Rough figures, taken from calculations and perturbed at random

Within approximate HSE06, the Se vacancy paired with a V_W vacancy in bulk 2H-WSe2 (remark: the host may rearrange around v_Se–v_W(-2)) is found to have an energy gain upon v_Se(0) + v_W(-2) → v_Se–v_W(-2) of 1.49 eV.
A vacant Si site next to the Si vacancy in silicon was studied in approximate HSE06 (remark: at or just beyond a band edge in HSE06), where its E(+2/+1) − E_VBM equals 0 eV.
The H_i defect adjacent to the Mg-on-Ti substitution in rutile TiO2 [P42/mnm] was studied in approximate HSE06 (remark: sensitive to the host's soft mode), where its binding energy (positive if they attract) (between neutral defects) equals 2.74 eV.
Within approximate r2SCAN, interstitially diffusing Hf, q = 0 in SiGe, ordered as zinc blende (the real alloy is random) (unpaired electrons: 2) (remark: If the spin changes on the way, to 0 unpaired electrons, the barrier in HSE06 could be as low as 1.75 eV) is found to have a migration energy (in all three dimensions) of 1.82 eV.
A Si_Zr substitution beside a Sc_Zr substitution in monoclinic ZrO2 was studied in approximate HSE06 (remark: the host may rearrange around Sc_Zr–Si_Zr(+1)), where its +1/0 ionization level above the VBM equals 0.83 eV.
Interstitially diffusing He [0] in CdTe (zinc-blende) was studied in approximate r2SCAN, where its migration energy (in all three dimensions) equals 0.75 eV.
Within approximate HSE06, Mn_int with charge 0 in LaAlO3 (rhombohedral, unpaired electrons: 1) is found to have an energy barrier for diffusion (excluding formation) (along [1 2 -1]) of 2.25 eV.
Within approximate HSE06, a P_C substitution next to a vacant C site in diamond is found to have a binding energy of the +1 complex of 4.11 eV.
Substitutional Al on the Hf site and one Ti atom in place of a host Hf atom on neighbouring sites in HfZrO4 [Pc] (an ordered alloy) was studied in approximate HSE06 (remark: Al_Hf–Ti_Hf can rearrange into a lower defect), where its binding energy (positive if they attract) (Fermi level at mid-gap) equals 0.31 eV.
A B_Mg substitution next to a Ti atom occupying a Mg site in rock-salt MgO was studied in approximate HSE06 (remark: B_Mg–Ti_Mg can rearrange into a lower defect), where its charge-conserving binding energy for B_Mg(-1) + Ti_Mg(0) → B_Mg–Ti_Mg(-1) equals 0.65 eV.
Within approximate HSE06, Mg on the Si sublattice immediately neighbouring a single P atom replacing Si in low quartz (SiO2) (remark: the host may rearrange around Mg_Si–P_Si(+1)) is found to have a charge transition level (+1/0) below the conduction band minimum of 7.07 eV.
N in place of one B atom next to substitutional N on the B sublattice in h-BN [P63/mmc] was studied in approximate HSE06, where its neutral-state association energy equals 0.2 eV.
Within approximate HSE06, Hf on Y's site next to a vacancy of Y in bixbyite Y2O3 is found to have a binding energy (positive if they attract) (Hf_Y(+1) + v_Y(-3) → Hf_Y–v_Y(-2)) of 1.15 eV.
Within approximate r2SCAN, the -3 state of In_La with a neighbouring V_La in hexagonal La2O3 is found to have a diffusion barrier (within the (0 0 1) plane) of 1.23 eV.
Within approximate HSE06, Lu replacing a Hf atom next to a Si atom occupying a Hf site in monoclinic HfO2 [P21/c] is found to have an energy lowering upon pairing, Lu_Hf(-1) + Si_Hf(0) → Lu_Hf–Si_Hf(-1) of 0.51 eV.
Within approximate HSE06, vacancy-mediated Al_Si (V_Si partner) carrying total charge -1 in 4H-SiC (unpaired electrons: 2) is found to have a long-range migration barrier (within the (0 0 1) plane) of 5.82 eV.
One W atom in place of a host In atom and the Sn-on-In substitution side by side in bixbyite In2O3 was studied in approximate HSE06, where its binding energy at E_F = the conduction band's bottom equals -0.53 eV.
A complex of a C_O substitution and magnesium on the aluminum site in α-Al2O3 was studied in approximate HSE06, where its complex binding energy, C_O(-1) + Mg_Al(-1) → C_O–Mg_Al(-2) equals -0.97 eV.
Within approximate HSE06, the +2 state of Mg_i in WS2 [P63/mmc] (bulk 2H) is found to have a migration enthalpy (within the (0 0 1) plane) of 0.77 eV.
The nearest-neighbour configuration of the In_Ga substitutional defect and substitutional C on the N site in wurtzite GaN was studied in approximate HSE06, where its position of the 0/-1 level above the VBM equals 0.91 eV.
Within approximate HSE06, a nearest-neighbor pair of germanium substituting for aluminum and substitutional germanium on the aluminum sublattice in wurtzite AlN [P63mc] is found to have a binding energy (positive if they attract) (Ge_Al(+1) + Ge_Al(+1) → Ge_Al–Ge_Al(+2)) of -0.25 eV.
The N-on-S substitution paired with an empty S lattice site at nearest-neighbour distance in 2H-MoS2 [P63/mmc] was studied in approximate HSE06, where its (+1/0) level measured from the valence band maximum equals 0.53 eV.
Within approximate r2SCAN, interstitial Ni diffusion in BeO [P63mc] (wurtzite, charge 0) is found to have a kinetic barrier to long-range diffusion (within the (0 0 1) plane) of 0.14 eV.
Within approximate HSE06, In substituting for Ga as a nearest neighbour of Li substituting for Ga in β-Ga2O3 is found to have a binding energy in the neutral charge state of -0.46 eV.
Within approximate HSE06, As on the Ga site in zinc-blende GaAs is found to have a +2/+1 level relative to the VBM of 0.31 eV.
Migration of interstitial Ar in Cu2O [Pn-3m] (cuprite, charge 0) was studied in approximate HSE06, where its migration barrier (in all three dimensions) equals 0.6 eV.
F on O's site next to F on O's site in zircon (ZrSiO4) was studied in approximate HSE06, where its pair binding energy for a Fermi level at the valence band's top equals -0.25 eV.
Interstitial F next to interstitial H in fluorite CaF2 was studied in approximate HSE06, where its binding energy for E_F pinned at mid-gap equals 0.91 eV.
Interstitial Cl diffusion in BAs [F-43m] (zinc-blende, charge +1) was studied in approximate r2SCAN, where its diffusion barrier (in all three dimensions) equals 1.82 eV.
Within approximate HSE06, a complex of phosphorus replacing a silicon atom and titanium on the silicon site in β-Si3N4 (remark: some electrons of P_Si–Ti_Si(-3) may be the host's own; some electrons of P_Si–Ti_Si(-4) may be the host's own; P_Si–Ti_Si(-4) may not be converged) is found to have a -3/-4 charge-state transition energy above the VBM of 5.58 eV.
Within approximate r2SCAN, W migration by the vacancy mechanism in TiN [Fm-3m] (rock-salt, on Ti's site, paired with a vacancy of Ti) is found to have a migration energy (in all three dimensions) of 4.66 eV.
Within approximate HSE06, P on Si's site next to interstitial H in Si2N2O [Cmc21] is found to have a binding energy (positive if they attract) (P_Si(-1) + H_i(-1) → P_Si–H_i(-2)) of 0.72 eV.